Estimates, from a fitted model

For each compound: ML-estimated thermal conductivity [W m⁻¹ K⁻¹]; ML-estimated formation enthalpy [eV/atom]
NaAg9Se5 | 0.24 -0.23
Ti₄Al₂O₁₁ | 4.9 -3.30
HfSnS₄ | 3.1 -1.15
Nd₂Ge₂O₇ | 2.2 -2.90
ErNiP | 13 -1.25
RbPb₂Cl₅ | 0.47 -1.50
Ag₃CuSe₂ | 0.28 -0.17
KAgTe | 1.0 -0.70
Bi₂Te₂.₈Se₀.₂ | 1.1 -0.17
K₄Cu₂I₆O₁₃ | 1.3 -0.95
Cd0.9Hg0.1Te (space group F-43m) | 1.7 -0.47
Tl₃AsSe₄ | 0.34 -0.26
CuDy2S4 | 1.6 -1.79
Nb₀.₃V₀.₇Si₂ (space group P6₄22) | 18 -0.44
GeS0.3Se0.7 | 1.4 -0.30
Cd0.38Sr0.62F2 | 2.2 -3.52
PrSbSe2O (space group P4/nmm) | 1.5 -1.73
NiMg₂Sb₂ | 20 -0.40
K₂Ti₅ | 13 0.11
InSiSe | 7.7 -0.47
Ag₃GeS₄ | 0.39 -0.28
LiBr₀.₁₄Cl₀.₈₆ | 1.9 -2.08
Ba₃Sn₂Te₇ | 0.49 -1.13
Tm₂InAg₃Te₆ | 0.56 -0.75
TbSbTe₂O | 1.2 -1.50
YSnPd | 16 -0.98
LaAsPt | 2.1 -1.35
ZrAgSb₂ | 17 -0.51
CaAg₂GeO₄ | 1.7 -1.66
BaIn₂GeSe₆ | 0.54 -0.95
Co1.22CuSn0.78S4 | 2.2 -0.53
AlZn₄Sn₂Ge₂As₉ | 3.9 -0.27